These calculated values have been blurred a little, so none is exact

Within approximate HSE06 hybrid DFT, a nearest-neighbor Ta_Hf–N_i pair in monoclinic HfO2 [P2_1/c] (remark: Ta_Hf–N_i can rearrange into a lower defect; N_i can rearrange into a lower defect) is found to have a binding energy (positive if they attract) (Fermi level at mid-gap) of 0.62 eV.